Estimated by a model fitted to DFT

[surrogate r2SCAN+rVV10] InGaP2(100) [P-4m2] [zincblende (110)] covered by AgI(110) [F-43m]: work of separation (WoS) = 0.46 J m-2
[surrogate r2SCAN+rVV10] Cmcm HfTe5(010) on P6/mmm NbAu2(11-20): work of separation (WoS) = 1.1 J m-2
[surrogate r2SCAN+rVV10] BaTe3(001) [P-421m] covered by Co2AlSi2(01-11) [P-3m1] (remark: this method failed a lab check: work of separation): work of separation (WoS) = 1.27 J m-2
[surrogate r2SCAN+rVV10] P21/c MoO2(10-1) on P63/mmc Tc(0001): work of separation (WoS) = 3.31 J m-2
[surrogate r2SCAN+rVV10] TeO2(110) [P41212] covered by Ta5Si3(110) [I4/mcm] (remark: this method failed a lab check: work of separation): work of separation (WoS) = 3.57 J m-2
[surrogate r2SCAN+rVV10] Fm-3m Al(100) on P42/mnm CoGa3(100): work of separation (WoS) = 2.45 J m-2
[surrogate r2SCAN+rVV10] CrB(111) [Cmcm] covered by CoSn2(101) [I4/mcm]: work of separation (WoS) = 2.34 J m-2
[surrogate r2SCAN+rVV10] ZrRh3(111) [Pm-3m] covered by V3Sb(110) [Pm-3n]: work of separation (WoS) = 5.02 J m-2
[surrogate r2SCAN+rVV10] La(110) [Fm-3m] covered by Au(111) [Fm-3m]: work of separation (WoS) = 3.37 J m-2
[surrogate r2SCAN+rVV10] TmAu(110) [Pm-3m] covered by Ti9Se2(100) [Pbam]: work of separation (WoS) = 2.83 J m-2
[surrogate r2SCAN+rVV10] La2Si2O7(011) [P21/c] covered by SrCN2(01-12) [R-3m]: work of separation (WoS) = 0.95 J m-2
[surrogate r2SCAN+rVV10] I4/mcm CuAl2(211) on I4/mmm NbPd3(112): work of separation (WoS) = 3.56 J m-2